Predictions of a model fitted to DFT.

At the ML-DFT-HSE06 level, a F_O center in rubidium perchlorate (I4₁/a) (remark: further charges may be stable) shows a transition level ε(0/−1) measured from the VBM of 3.61 eV.

At the ML-r2SCAN+rVV10 with HSE06 band edges level, BiNbO₄(100) (Pnna) on top of SnS₂(0001) (P3̄m1) shows a valence band offset (BiNbO₄ relative to SnS₂) of -0.17 eV.